Output of a DFT surrogate for known or invented materials

ZnK2As2O7 in P-42_1m, #113 was studied in ML-r2SCAN+U (remark: without LO-TO splitting), where its highest optical phonon frequency at Γ equals 930 cm⁻¹.
The neutral Vac_O defect in Li9O4 in P-31m, #162 (O-rich limit) was studied in ML-r2SCAN meta-GGA, where its defect formation enthalpy ΔHf equals 6.80 eV.
BaCa2V2O8 in P1 was studied in ML-r2SCAN meta-GGA, where its conduction-band effective mass equals 7.4 m₀.
a-Ge–Sb–Te (36 at.% Ge, 8 at.% Sb and 56 at.% Te) was studied in ML-r2SCAN with HSE06's shift (remark: a learned potential made the glass; this method failed a lab check), where its predicted Tauc gap equals 0.43 eV.
Within ML-r2SCAN and r2SCAN+rVV10, ordered Mg0.125Zn0.875Te in F-43m, #216 is found to have a static dielectric constant κ of 9.9.
the PtSn2–Ga2AsSb(001) interface was studied in ML-r2SCAN with HSE06 band edges (remark: this method failed a lab check), where its Schottky barrier height for electrons equals 0.21 eV.
amorphous Si28Se61Te11 was studied in ML-r2SCAN+rVV10 (remark: a learned potential made the glass), where its mass density (ρ) equals 3.58 g cm⁻³.
Al5Zn5Si2Ir12 in P63/m was studied in ML-r2SCAN meta-GGA, where its unscreened plasma frequency equals 4.19 eV.
The Zr_Lu defect in perovskite LuLaO3 was studied in ML-r2SCAN with HSE06 band edges (remark: further charges may be stable), where its acceptor ionization energy (-1/0) equals 5.39 eV.
Within ML-r2SCAN+rVV10 with HSE06 band edges, NbP(001)/KErS2(10-14), coincidence cell 2 (remark: this method failed a lab check; 4f levels left out) is found to have a Schottky barrier height for electrons of 0.57 eV.
The (201) face of GaOsV6 in Pm-3, #200 was studied in ML-r2SCAN meta-GGA, where its workfunction equals 4.37 eV.
a-IGTO (Sn:In:Ga = 45:38:17) was studied in ML-r2SCAN+rVV10 (remark: a learned potential made the glass), where its E_form equals -1.80 eV/atom.
Within ML-r2SCAN meta-GGA, a-TaSiYON (16.2 at.% Ta, 9.5 at.% Si, 9.5 at.% Y, 46.6 at.% O and 18.1 at.% N) (remark: a learned potential made the glass) is found to have a predicted E_gap (incl. tail states) of 2.87 eV.
a Sr(111)/β-silicon nitride-structured Si3N4(10−10) stack was studied in ML-r2SCAN+rVV10 with HSE06 band edges, where its Schottky barrier height for electrons equals 3.12 eV.
Within ML-r2SCAN on a learned potential's paths, migration of the Si interstitial in WCo3Si8 in Pm-3m, #221 (path: the easiest) is found to have a migration barrier Em of 1.43 eV.
Ru(0001) on CaTiO3(100) (orthorhombic perovskite structure) was studied in ML-r2SCAN+rVV10 with HSE06 band edges, where its Schottky barrier height for electrons equals 0.27 eV.
a TiN(001)/B-terminated HfB2(0001) stack was studied in ML-r2SCAN+rVV10 (remark: this method failed a lab check), where its ideal work of separation equals 2.95 J/m^2.
Within ML-r2SCAN+rVV10 with HSE06 band edges, NbAs2(10-1)/Tb2O2Te(103) (remark: this method failed a lab check; 4f levels left out) is found to have a Schottky barrier height for electrons of 1.16 eV.
Within an ML model of a dielectric-dependent hybrid+SOC, β-In0.25Ga1.75O3/β-Al1.25Ga0.75O3 on β-Al1.25Ga0.75O3(−201) (remark: this method failed a lab check) is found to have a valence band offset ΔEv (positive if lower in β-Al1.25Ga0.75O3) of 0.51 eV.
AlAs0.75P0.25/In0.25Ga0.75As0.5625P0.4375 on In0.0625Al0.9375As(110) was studied in ML-HSE06+SOC (remark: this method failed a lab check), where its valence band offset ΔEv (positive if lower in In0.25Ga0.75As0.5625P0.4375) equals -0.46 eV.
ordered Hf0.5Ti0.5Si in Pmn2_1, #31 was studied in ML-HSE06 hybrid DFT, where its predicted bandgap equals 0.00 eV.
Within ML-r2SCAN with hybrid band edges, amorphous Sc1O1.09N0.27 on 4H-SiC (remark: a learned potential made the glass; this method failed a lab check) is found to have an electron tunneling barrier of 0.17 eV.
Within ML-r2SCAN+rVV10 with HSE06 band edges, a SrHfO3(101)/CsPbCl3(110) heterostructure is found to have a valence band offset ΔEv (positive if lower in CsPbCl3) of -2.53 eV.
Within ML-HSE06 hybrid DFT, (NH4)2Mo4O13 in P-1 is found to have an ε_inf of 3.30.
the LaSb(100)/BaSiO3(001) interface was studied in ML-r2SCAN+rVV10 (remark: this method failed a lab check), where its ideal work of separation equals 0.61 J/m^2.
single-layer GaSe supported on Ca2N was studied in ML-r2SCAN+rVV10 with HSE06 band edges (remark: this method failed a lab check), where its Schottky barrier height for electrons equals 0.59 eV.
Within ML-r2SCAN meta-GGA, a Ti3V/a-Al2O3 stack, interfacial oxygen 4.5 nm⁻² (remark: a learned potential made the glass) is found to have a rigid work of separation of 2.93 J/m^2.
Within ML-r2SCAN+rVV10, amorphous silicon tin indium oxide (Sn/(Si+Sn+In) = 0.36, In/(Si+Sn+In) = 0.22) (remark: a learned potential made the glass) is found to have a mass density (ρ) of 4.77 g cm⁻³.
Within ML-HSE06 hybrid DFT, Pu2Cl4F in R-3m, #166 is found to have a predicted bandgap of 0.00 eV.
Within ML-HSE06 hybrid DFT, the Na_i defect in ordered Na3ZrZn2Si2.5Sn7.5 in C2/m, #12 (remark: further charges may be stable) is found to have a charge-state transition level (0/+1) referenced to the VBM of 0.69 eV.
Within ML-r2SCAN+rVV10, O5H22B11NSn in P-1, #2 is found to have a conduction-band effective mass of 5.0 m₀.
Within an ML model of the study of a defect (r2SCAN, against HSE06's band edges), the Mg_Al defect in Al2Sr2O5 in Ima2, #46 (remark: further charges may be stable) is found to have an E_f(defect) at EF = (EV + EC)/2 for the most favorable chemical potentials of -0.86 eV.